Surrogate-model predictions for materials that may not exist:

tetragonal NdZn11 (I41/amd), neutral V_Zn defect, in the zinc-rich limit | ML-r2SCAN meta-GGA | unrelaxed defect formation energy 0.73 eV
cubic thulium nitride (100)/hexagonal lithium phosphide (0001) interface | ML-r2SCAN+rVV10 | shortest film–substrate distance 1.95 Å